Machine-learning estimates, not calculations

[ML-estimated r²SCAN+rVV10] Pd3S(001)/Cr3Si(110) junction: W_sep = 4.4 J m⁻²
[ML-estimated r²SCAN+rVV10] Rh(110)/Ni3P(100) junction: W_sep = 4.4 J m⁻²
[ML-estimated r²SCAN+rVV10] Sc2C(01-11)/SnO2(110) junction (remark: this method failed a lab check: work of separation): W_sep = 3.4 J m⁻²
[ML-estimated r²SCAN+rVV10] V3Si(111)/Y3Ge5(010) junction: W_sep = 3.2 J m⁻²
[ML-estimated r²SCAN+rVV10] Nb2GaC(0001)/CdTe(111)A junction (remark: this method failed a lab check: work of separation): W_sep = 2.3 J m⁻²
[ML-estimated r²SCAN+rVV10] YMg(111)/BaCl2(001) junction (remark: this method failed a lab check: work of separation): W_sep = 0.8 J m⁻²
[ML-estimated r²SCAN+rVV10] SrZnO2(001)/cubic C(111) junction: W_sep = 3.1 J m⁻²
[ML-estimated r²SCAN+rVV10] Cmmm Nb5B6(010) on I4/mmm MoSi2(110): W_sep = 4.4 J m⁻²
[ML-estimated r²SCAN+rVV10] Ho(0001)/NaI(100) junction (remark: this method failed a lab check: work of separation): W_sep = 0.4 J m⁻²
[ML-estimated r²SCAN+rVV10] Y2C(10-14)/YbHg(111) junction: W_sep = 1.7 J m⁻²
[ML-estimated r²SCAN+rVV10] Pm-3m TiRu(110) on P-4m2 HgCdTe2(112) [zincblende (110)] (remark: this method failed a lab check: work of separation): W_sep = 2 J m⁻²
[ML-estimated r²SCAN+rVV10] Im-3m Nb(110) on Fddd Ag2SeO4(011) (remark: this method failed a lab check: work of separation): W_sep = 4.4 J m⁻²